To the reader: each result here is what a machine-learned model estimates the named functional would give, not a calculation or measurement. Some random noise has been added.

For bixbyite-type Sc2O3(110) coated with Na(110), with an amount of Si equivalent to 1.17 ML at the boundary (remark: not checked against measurements), the interfacial work of separation (both surfaces relaxed, impurity retained by the one that binds it more strongly) expected from ML-estimated r2SCAN is 0.8 J/m2.
The ML-estimated r2SCAN+rVV10 work of separation after relaxation for Pd(111)/MoC(10-10) (tungsten carbide structure) with 7.3e14 atoms/cm² of F between film and substrate (remark: this method has passed no lab check, and failed one on pairs that react) is 1.1 J/m2.
The ML-estimated r2SCAN+rVV10 data give the relaxed work of adhesion for the Cd(0001)/MoSi2(110) (molybdenum disilicide structure) stack with 3.8 O atoms per square nanometre between the layers (remark: this method has passed no lab check, and failed one on pairs that react) as 0.8 J/m2.
Density functional theory with ML-estimated r2SCAN puts the interfacial work of separation for the interface between Ag(111) and OsO2(101) (rutile structure) containing 3/4 ML of B (remark: not checked against measurements) at about 0.7 J/m².
The work of separation (relaxed, with the impurity staying on whichever surface gives the lower energy) obtained with ML-estimated r2SCAN for Cu3Au(111)/Co-ended CoSi(111) (FeSi structure) with N at a coverage of 0.19 ML between film and substrate (remark: not checked against measurements) is 1.7 J/m2.
